Surrogate-model predictions

At the ML-predicted r2SCAN+rVV10 level, a cubic SrPd2(100)/β′-TaRu(101) junction shows a work of separation of 3 J/m².

At the ML-predicted r2SCAN+rVV10 level, a cubic Co2MnSi(110)/CsCl-type PrCd(100) junction shows a work of separation of 3.2 J/m².